Estimated by a model fitted to DFT

| crystal | space group | case | method | remark | result |
|---|---|---|---|---|---|
| beta-Si3N4 | P63/m | Sn on the Si site next to a V_Si vacancy | ML-predicted HSE06 | - | binding energy (positive if they attract) (Sn_Si(0) + v_Si(0) + h⁺ → Sn_Si–v_Si(+1)) 1.29 eV |
| α-quartz SiO2 | - | C on Si's site next to interstitial Si | ML-estimated HSE06 | - | pair binding energy for a Fermi level at the valence band's top 1.56 eV |
| crystalline InGaZnO4, with Ga and Zn ordered in rows | - | first-neighbour pair formed by Na at a site normally held by In and one Ti atom in place of a host Ga atom | estimated HSE06 | - | energy lowering upon pairing, Na_In(-2) + Ti_Ga(+1) → Na_In–Ti_Ga(-1) 0.78 eV |
| sphalerite ZnSe | - | substitutional lithium on the zinc sublattice next to a potassium atom at an interstitial site | estimated HSE06 | - | binding energy (positive if they attract) (between neutral defects) 3.01 eV |
| diamond cubic Si | Fd-3m | interstitial H next to interstitial Li | ML-predicted HSE06 | - | stabilization energy of the pair in H_i(-1) + Li_i(+1) → H_i–Li_i(0) 1.09 eV |
| GaAs | F-43m | carbon hopping via vacancies, zinc-blende, on As's site, paired with a vacancy of As, charge +2 | estimated r2SCAN | - | migration barrier 2.26 eV |
| 4H-SiC | - | Hf_C substitutional defect and a single C interstitial on neighbouring sites | ML-predicted HSE06 | - | complex binding energy, Hf_C(0) + C_i(+1) → Hf_C–C_i(+1) 1.58 eV |
| HfSiO4 | - | interstitial B atom, q = +1, zircon-type | estimated r2SCAN | - | kinetic barrier to long-range diffusion 1.15 eV |
| sinoite (Si2N2O) | - | nearest-neighbor pair of a H_i interstitial and substitutional I on the O sublattice | surrogate HSE06 | shallow levels aren't counted | 0/-2 level relative to the VBM 5.79 eV |
| La2O3 | - | C interstitial in the +2 charge state, hexagonal | ML-estimated r2SCAN | - | diffusion barrier 1.54 eV |
| polar orthorhombic HfO2 | - | substitutional N on the O site as a nearest neighbour of F at an interstitial site | surrogate HSE06 | - | binding energy (positive if they attract) (between neutral defects) 1.65 eV |
| β-Ga2O3 | - | tantalum replacing a gallium atom next to a lithium atom at an interstitial site | estimated HSE06 | shallow levels aren't counted | transition level above valence band (+3/+2) 2.97 eV |
| 2H-AlN | - | Ga_N substitution paired with a Zr_Al substitution | ML-estimated HSE06 | - | binding energy for all-neutral constituents 2.4 eV |
| bixbyite In2O3 | Ia-3 | substitutional molybdenum on the indium sublattice paired with a Cr_i interstitial | surrogate HSE06 | - | energy gain upon Mo_In(+1) + Cr_i(0) → Mo_In–Cr_i(+1) 0.72 eV |
| InGaAs2 | P-4m2 | Se hopping via vacancies, ordered zinc-blende, on As's site, paired with a vacancy of As, charge -2 | ML-HSE06 | - | migration enthalpy 2.59 eV |
| ZnO | P63mc | -3 state of substitutional K on the Zn sublattice diffusing with a Zn vacancy, wurtzite | ML-HSE06 | - | hopping barrier for long-range diffusion 1.66 eV |
| wurtzite GaN | - | tantalum replacing a gallium atom paired with tungsten in place of one gallium atom | ML-predicted HSE06 | - | binding energy (positive if they attract) (Ta_Ga(+2) + W_Ga(+2) → Ta_Ga–W_Ga(+4)) -1.62 eV |
| C-type Sc2O3 | - | Ta occupying one Sc site adjacent to the H interstitial | surrogate HSE06 | - | binding energy of the -2 complex 0.16 eV |
| zinc-blende GaP | - | nearest-neighbour pair of substitutional Si on the Ga site and F on the P sublattice | surrogate HSE06 | shallow levels aren't counted | transition level above valence band (-1/-3) 2.17 eV |
| tetragonal SrTiO3 | I4/mcm | 1NN complex of an extra Fe atom between lattice sites with one Mg atom in place of a host Ti atom | surrogate HSE06 | - | binding energy (Fermi level at the host's own trapped hole's level) 0.41 eV |
| rock-salt MgO | - | C_Mg-Sn_Mg complex | ML-predicted HSE06 | - | binding energy of the neutral pair 2.15 eV |
| Hf0.5Zr0.5O2 in hafnia's polar orthorhombic form, with Hf and Zr in alternate (001) planes | - | Ti substituting for Zr and As on the Zr sublattice on neighbouring sites | ML-HSE06 | - | binding energy (positive if they attract) (As_Zr(-3) + Ti_Zr(-1) → As_Zr–Ti_Zr(-4)) -0.06 eV |
| quartz-type GeO2 | - | yttrium at a germanium site paired with substitutional zinc on the germanium sublattice | ML-estimated HSE06 | - | neutral-state association energy 1.75 eV |
| monoclinic ZrO2 | - | Al on Zr's site next to Ta on Zr's site | ML-predicted HSE06 | - | binding energy (positive if they attract) (between neutral defects) 4 eV |